Surrogate-model predictions

estimated r2SCAN+rVV10 predicts that P6222 CrSi2(10-10) on R-3 Ba2BiSbO6(11-20) has a work of separation (WoS) of 2.45 J/m².
estimated r2SCAN+rVV10 predicts that the TaN(100) [Fm-3m]/YbIn(110) [Pm-3m] interface has a work of separation (WoS) of 2.01 J/m².
estimated r2SCAN+rVV10 gives the Sr3SnO(100) [Pm-3m]/LaPt2(100) [Fd-3m] interface a work of separation (WoS) of 1.7 J/m².
estimated r2SCAN+rVV10 gives the Co(0001) [P63/mmc]/ScSi(111) [Cmcm] interface a work of separation (WoS) of 3.34 J/m².
estimated r2SCAN+rVV10 gives the Pd7Se4(010) [P21212]/Cd(0001) [P63/mmc] interface a work of separation (WoS) of 1.95 J/m².
estimated r2SCAN+rVV10 gives the Li2Te(111) [Fm-3m]/RbTbS2(10-14) [R-3m] interface a work of separation (WoS) of 0.53 J/m².
estimated r2SCAN+rVV10 predicts that Pm-3n Nb3Sn(110) on Fm-3m Au(100) has a work of separation (WoS) of 4.08 J/m².
estimated r2SCAN+rVV10 predicts that C2/c LaNbO4(110) on Fm-3m MgO(100) has a work of separation (WoS) of 0.65 J/m².
estimated r2SCAN+rVV10 predicts that the ZnF2(100) [P42/mnm]/Rb2O(100) [Fm-3m] interface has a work of separation (WoS) of 0.62 J/m².
estimated r2SCAN+rVV10 gives the PdTe(10-10) [P63/mmc]/Ti3AlC(100) [Pm-3m] interface a work of separation (WoS) of 2.1 J/m².
estimated r2SCAN+rVV10 predicts that the TiAl3(101) [I4/mmm]/TiIr3(100) [Pm-3m] interface has a work of separation (WoS) of 5.26 J/m².
estimated r2SCAN+rVV10 predicts that the Pd2Si(10-10) [P-62m]/CuInO2(11-20) [R-3m] interface (remark: this method failed a lab check: work of separation) has a work of separation (WoS) of 1.61 J/m².
estimated r2SCAN+rVV10 predicts that the MgIn2S4(100) [Fd-3m]/ZnAs2(100) [P21/c] interface has a work of separation (WoS) of 0.87 J/m².
estimated r2SCAN+rVV10 predicts that the 4H SiC(0001)B/GaSb(110) [F-43m] interface has a work of separation (WoS) of 1.67 J/m².
estimated r2SCAN+rVV10 gives R3m NiS(11-20) on Fd-3m Si(110) (remark: this method failed a lab check: work of separation) a work of separation (WoS) of 2.39 J/m².
estimated r2SCAN+rVV10 predicts that the SrHg(100) [Pm-3m]/LaAsTe(101) [Pnma] interface (remark: this method failed a lab check: work of separation) has a work of separation (WoS) of 1.1 J/m².
estimated r2SCAN+rVV10 gives P4/mmm FePt(101) on Fm-3m LaMg3(111) a work of separation (WoS) of 3.1 J/m².
estimated r2SCAN+rVV10 gives the AgTcO4(001) [I41/a]/C(110) [Fd-3m] interface a work of separation (WoS) of 2.12 J/m².
estimated r2SCAN+rVV10 gives the MnIr(110) [P4/mmm]/RuO2(100) [P42/mnm] interface a work of separation (WoS) of 3.35 J/m².
estimated r2SCAN+rVV10 predicts that a Ni(001) coating on NiSi(111) (remark: this method has passed no lab check, and failed one on pairs that react) has an interfacial cleavage energy of 4.38 J/m².
estimated r2SCAN+rVV10 predicts that the TiC(100) [Fm-3m]/TaS2(0001) [P63/mmc] interface has a work of separation (WoS) of 0.76 J/m².
estimated r2SCAN+rVV10 predicts that P6/mmm ThNi2(10-10) on P-3m1 AgScSe2(10-14) (remark: this method failed a lab check: work of separation) has a work of separation (WoS) of 2.25 J/m².
estimated r2SCAN+rVV10 gives P4/nmm TaMoN(001) on Cmcm TaB(001) a work of separation (WoS) of 3.22 J/m².
estimated r2SCAN+rVV10 predicts that P31c Ge3N4(10-10) on Fd-3m ZnRh2O4(110) has a work of separation (WoS) of 2.35 J/m².
estimated r2SCAN+rVV10 gives P213 PtAl(110) on I-42d CdSnP2(110) (remark: this method failed a lab check: work of separation) a work of separation (WoS) of 1.93 J/m².
estimated r2SCAN+rVV10 predicts that the La(0001) [P63/mmc]/Hf3Al3C5(0001) [P63/mmc] interface has a work of separation (WoS) of 2.31 J/m².
estimated r2SCAN+rVV10 predicts that the PdCoO2(0001) [R-3m]/HoRh(110) [Pm-3m] interface has a work of separation (WoS) of 4.63 J/m².
estimated r2SCAN+rVV10 gives the PtSn(10-11) [P63/mmc]/Si(110) [Fd-3m] interface (remark: this method failed a lab check: work of separation) a work of separation (WoS) of 2.61 J/m².
estimated r2SCAN+rVV10 predicts that the In(110) [I4/mmm]/ZrIr3(111) [Pm-3m] interface has a work of separation (WoS) of 3.01 J/m².
estimated r2SCAN+rVV10 gives the Ti2GaC(0001) [P63/mmc]/CrB4(001) [Pnnm] interface a work of separation (WoS) of 4.82 J/m².
estimated r2SCAN+rVV10 gives the K3Sb(0001) [P63/mmc]/ZnCN2(100) [I-42d] interface a work of separation (WoS) of 0.99 J/m².
estimated r2SCAN+rVV10 gives P-6m2 ZrTe(10-11) on R-3 BaSnF6(01-12) (remark: this method failed a lab check: work of separation) a work of separation (WoS) of 2.08 J/m².